BiMnVO5 [P-1], (010) surface, from the bulk band edges by ML-HSE06 -> ionisation energy 6.98 eV
P63/mcm Zr5Si3(10-10) on Cmc21 SrBi2Ta2O9(110) by ML-r2SCAN+rVV10 with HSE06 band edges (remark: this method failed a lab check) -> electron Schottky barrier 0.26 eV
a-(B<sub>2</sub>O<sub>3</sub>)<sub>0.557</sub>(Al<sub>2</sub>O<sub>3</sub>)<sub>0.33</sub>(SiO<sub>2</sub>)<sub>0.113</sub> by ML-r2SCAN+rVV10 (remark: a learned potential made the glass) -> density 2.25 g/cm^3
iridium containing dissolved calcium at 600 kelvin by ML-r2SCAN -> Gibbs free energy of grain boundary segregation -1.50 eV
Ti<sub>2</sub>RhLa [#65] by ML-r2SCAN -> plasma frequency 3.32 eV
BaMg<sub>5</sub>Zn<sub>2</sub> (100) [#71] by ML-r2SCAN -> vacuum work function 3.33 eV
Y<sub>2</sub>Fe<sub>3</sub>Pd<sub>15</sub> [#65] by ML-r2SCAN -> estimated band gap 0.00 eV
BeZn<sub>2</sub>Cd<sub>4</sub>S<sub>7</sub> [#1] by ML-r2SCAN -> ε(0) 9.1